Surrogate-model predictions for known or invented materials (not first-principles results):

Compound & Space group & Method & Remark & Result \\
\hline
Zr2Pt9Cu & P4/mmm & ML-DFT (r2SCAN) & - & average interband ε₂ between 800 and 2500 nm 32 \\
Tl2ZnI4 & P2_1 & ML-r2SCAN+rVV10 & - & estimated band gap with SOC 2.6 eV \\
Ir4Ca6F19 & I23 & ML-DFT (r2SCAN) & - & Young's modulus E 64 GPa \\
SrCu2Se2 & Pnma & ML-r2SCAN+rVV10 & - & vibrational free energy at 298 K -45 meV per atom \\
Mg3V5Fe2O11 & P63/m & ML-r2SCAN+U & - & largest phonon band gap 5 cm^-1 \\
Ba8TeN2F & Fm-3m & ML-r2SCAN+rVV10 & - & ρ_calc 4.7 g/cm^3 \\
RbGdSe2 & P6_3/mmc & ML-r2SCAN+rVV10 & - & estimated band gap with SOC 2.1 eV \\
Zr7WC8 & P6_3/mmc & ML-DFT (r2SCAN) & - & Young's modulus E 429 GPa \\
Y4Ga8Cu3Ni3Ru2 & C2/m & ML-DFT (r2SCAN) & - & second-order elastic constant C33 180 GPa \\
Sc2Te3Ga2 & C2/m & ML-DFT (r2SCAN) & - & interband ε_2 at 1.25 eV 8 \\
Mn2IrPd2 & Cmmm & ML-DFT (r2SCAN) & - & universal elastic anisotropy index 1.2 \\
Al(111) on top of tetragonal zirconia-structured ZrO2(101) & - & ML-r2SCAN+rVV10 & this method failed a lab check & equilibrium contact angle 85 degrees \\